Machine-learning estimates for possibly hypothetical materials (not first-principles results)

compound & space group & system & theory & remark & ionization potential [eV] \\
\hline
BaSeS$_2$ & No. 113 & (001) facet & ML-r2SCAN+rVV10 & - & 5.62 \\
RaTe & Fm-3m & (100) surface & ML-r2SCAN+rVV10 & - & 4.45 \\
Na3PaF8 & I4/mmm & (001) surface & ML-DFT (r2SCAN) & - & 7.79 \\
NaCaYCdF$_8$ & No. 119 & (112) facet & ML-DFT (r2SCAN) & - & 8.58 \\
Mg$_3$TeSe$_2$ & No. 15 & (131) facet & ML-DFT (r2SCAN) & - & 5.27 \\
CsTlAl6O4F4 & Pna21 & (110) surface & ML-r2SCAN+rVV10 & - & 4.18 \\
CuNbO$_3$ & No. 8 & (010) facet & ML-DFT (r2SCAN) & - & 5.70 \\
GdB3O6 & R3 & (11-23) surface & ML-DFT (r2SCAN) & - & 6.80 \\
C$_6$H$_4$Ag$_2$N$_4$ & No. 14 & (100) facet & ML-DFT (r2SCAN) & - & 5.41 \\
AgLiSe & No. 194 & (11$\bar{2}$4) facet & ML-r2SCAN+rVV10 & - & 4.87 \\
RaHfF6 & Fm-3m & (211) surface & ML-DFT (r2SCAN) & - & 8.66 \\
AgSrZrSbO$_6$ & No. 216 & (110) facet & ML-DFT (r2SCAN) & - & 5.83 \\
(BaSi$_2$)GeF$_6$ & No. 65 & (100) facet & ML-r2SCAN+rVV10 & - & 5.36 \\
Rb16La8GdPu7O48 & C2 & (010) surface & ML-DFT (r2SCAN) & - & 3.81 \\
SrSi$_7$P$_{10}$ & No. 147 & (01$\bar{1}$2) facet & ML-DFT (r2SCAN) & - & 5.12 \\
Ba$_5$Sn$_2$O$_9$ & No. 139 & (101) facet & ML-r2SCAN+U & - & 4.02 \\
Ag$_2$Li$_2$B$_2$O$_5$ & No. 63 & (110) facet & ML-DFT (r2SCAN) & - & 5.02 \\
Ba$_4$Zr$_3$As$_2$Pb$_6$O$_{22}$ & No. 12 & (11$\bar{1}$) facet & ML-r2SCAN+rVV10 & - & 5.03 \\
SrCa$_2$Sc$_6$O$_{12}$ & No. 147 & (2$\bar{1}$$\bar{1}$2) facet & ML-DFT (r2SCAN) & - & 5.31 \\
KSmS$_2$ & No. 167 & (0001) facet & ML-DFT (r2SCAN) & 4f levels left out & 2.27 \\
SiB$_2$CS$_2$ & No. 166 & (01$\bar{1}$8) facet & ML-r2SCAN+rVV10 & - & 5.43 \\
GdTl$_2$O$_3$F$_3$ & No. 13 & (120) facet & ML-DFT (r2SCAN) & - & 6.80 \\
RaTiZn2F10 & R-3m & (01-15) surface & ML-DFT (r2SCAN) & - & 8.48 \\
SnSeO$_4$ & No. 14 & (011) facet & ML-r2SCAN+U & - & 7.88 \\
BaYCuTe2S & Cmcm & (111) surface & ML-r2SCAN+rVV10 & - & 4.48 \\
ScTlGe$_2$P$_2$Se$_{12}$ & No. 12 & (100) facet & ML-DFT (r2SCAN) & - & 5.76 \\
AgBiP$_2$Se$_6$ & No. 148 & (0001) facet & ML-r2SCAN+rVV10 & - & 5.89 \\
strontium pyrotantalate & No. 63 & (010) facet & ML-DFT (r2SCAN) & - & 7.00 \\
sodium chromate & No. 62 & (101) facet & ML-DFT (r2SCAN) & - & 6.21 \\
ZnBe$_4$S$_5$ & No. 4 & (11$\bar{2}$) facet & ML-DFT (r2SCAN) & - & 6.70 \\
RbBiGeO5 & C2/c & (100) surface & ML-DFT (r2SCAN) & - & 6.10 \\
Ca$_3$GeO$_5$ & No. 108 & (100) facet & ML-DFT (r2SCAN) & - & 4.12 \\